Estimated by a model fitted to DFT

wurtzite BeO in P63mc, B on Be's site next to interstitial Na | ML-predicted hybrid DFT (HSE06) (remark: shallow levels aren't counted) | (−3/−2) triple acceptor level above the valence band 8.4 eV
wurtzite AlN in P63mc, Ge on Al's site next to Mn on Al's site | ML-hybrid DFT (HSE06) (remark: shallow levels aren't counted) | (0/+1) donor level above the valence band 1.75 eV
bixbyite indium oxide in Ia3̄, complex of Mg replacing In and N in an interstitial position | surrogate hybrid DFT (HSE06) (remark: shallow levels aren't counted) | (+1/+2) double donor level above the valence band 0.9 eV
carbon (C) in Fd3̄m, complex of a Te substitutional and a Ti substitutional | ML-estimated hybrid DFT (HSE06) (remark: shallow levels aren't counted) | (0/+1) donor level above the valence band 3.6 eV
monoclinic zirconia in P2₁/c, complex of Nb replacing Zr and K in an interstitial position | ML-estimated hybrid DFT (HSE06) (remark: shallow levels aren't counted) | (+1/+2) double donor level above the valence band 3.59 eV
m-hafnium oxide, complex of N replacing O and N replacing O | ML-estimated hybrid DFT (HSE06) (remark: shallow levels aren't counted) | (+3/+4) transition level above the valence band 1.28 eV
silicon (Si), complex of a Be substitutional and O in an interstitial position | ML-hybrid DFT (HSE06) (remark: shallow levels aren't counted) | (−1/0) acceptor level above the valence band 0.19 eV
2H-molybdenum disulfide in P6₃/mmc, complex of a missing S atom and Li in an interstitial position | ML-hybrid DFT (HSE06) (remark: shallow levels aren't counted) | (−1/0) acceptor level above the valence band 0.86 eV
IGZO (InGaZnO₄) in P2/m, complex of Ag replacing In and Ti replacing Ga, an ordered alloy | estimated hybrid DFT (HSE06) (remark: shallow levels aren't counted) | (0/+1) donor level above the valence band 0.46 eV
gallium nitride (GaN), complex of Ba replacing Ga and Cd replacing Ga | surrogate hybrid DFT (HSE06) (remark: shallow levels aren't counted) | (0/+1) donor level above the valence band 0.22 eV
α-quartz silica, complex of C replacing O and Fe in an interstitial position | ML-predicted hybrid DFT (HSE06) (remark: shallow levels aren't counted) | (−2/−1) double acceptor level above the valence band 6.93 eV
4H-SiC in P63mc, N on Si's site next to interstitial H | ML-hybrid DFT (HSE06) (remark: shallow levels aren't counted) | (−1/0) acceptor level above the valence band 2.93 eV
alpha-alumina, complex of Hf replacing Al and Ni replacing Al | estimated hybrid DFT (HSE06) (remark: shallow levels aren't counted) | (−2/−1) double acceptor level above the valence band 6.7 eV
tungstenite (tungsten disulfide) in P6₃/mmc, complex of Hf replacing W and Cu in an interstitial position | estimated hybrid DFT (HSE06) (remark: shallow levels aren't counted) | (−1/0) acceptor level above the valence band 0.11 eV
HZO (HfZrO₄) in Pc, complex of W replacing Hf and Be in an interstitial position, an ordered alloy | ML-predicted hybrid DFT (HSE06) (remark: shallow levels aren't counted) | (+3/+4) transition level above the valence band 2.87 eV
sinoite (disilicon dinitride oxide), complex of Ga replacing Si and Mg replacing Si | ML-estimated hybrid DFT (HSE06) (remark: shallow levels aren't counted) | (−1/0) acceptor level above the valence band 1.29 eV